Estimated by a model fitted to DFT

Pm-3m CsAu(110) on F-43m AlSb(110) by ML-estimated r2SCAN+rVV10 → interfacial work of separation 0.69 J/m2
hexagonal zinc sulfide (10-10) [4H polytype]/cubic xenon(111) junction by ML-estimated r2SCAN+rVV10 → interfacial work of separation 0.19 J/m2
trigonal Zr5Te6(11-20)/fcc thorium(100) junction by ML-estimated r2SCAN+rVV10 → interfacial work of separation 1.99 J/m2
γ′-Cu3Al(100)/hexagonal potassium antimonide (0001) junction by ML-estimated r2SCAN+rVV10 (remark: this method failed a lab check: work of separation) → interfacial work of separation 0.68 J/m2